Calculated results with some random noise added

A complex of a single O vacancy and N at a site normally held by O at nearest-neighbour separation in monoclinic ZrO2 (P21/c) was studied in approximate HSE06 (remark: the host may rearrange around N_O–v_O(+7); N_O–v_O(+7) may not be converged; N_O–v_O(+6) may not be converged), where its transition level above valence band (+7/+6) equals 1.22 eV. The La_Hf substitutional defect adjacent to a single Si atom replacing Hf in HfZrO4 (Pc) (an ordered alloy) was studied in approximate HSE06 (remark: La_Hf–Si_Hf(-1) can rearrange into a lower defect; some electrons of La_Hf–Si_Hf(-3) may be the host's own), where its (-1/-3) level measured from the valence band maximum equals 5.28 eV. Fluorine replacing an oxygen atom paired with a V_Hf vacancy in hafnon, HfSiO4 was studied in approximate HSE06 (remark: the host may rearrange around F_O–v_Hf(+1)), where its binding energy of the pair in charge state +1 equals 2.07 eV. The S_Si-V_Si pair in the +1 charge state in Si (Fd-3m) (diamond-cubic, unpaired electrons: 1) was studied in approximate r2SCAN (remark: The lowest form's or the saddle's largest moves, in the smaller cell and then in HSE06, add up to over 0.8 Å, so HSE06's value is less sure), where its migration energy (in all three dimensions) equals 1.62 eV. Within approximate HSE06, Hf on Al's site next to interstitial H in wurtzite AlN (P63mc) is found to have a neutral binding energy of 4.13 eV. C on O's site next to Sn on Hf's site in m-HfO2 was studied in approximate HSE06 (remark: some electrons of C_O–Sn_Hf(-4) may be the host's own), where its energy gain upon C_O(-2) + Sn_Hf(-2) → C_O–Sn_Hf(-4) equals -1.18 eV. A complex of aluminum substituting for titanium and nitrogen at an oxygen site in anatase (TiO2) was studied in approximate HSE06, where its defect-pair binding energy for Al_Ti(-1) + N_O(+5) → Al_Ti–N_O(+4) equals 0.93 eV. C on Ga's site next to F on N's site in wurtzite GaN was studied in approximate HSE06, where its pair binding energy at total charge 0 equals 1.13 eV.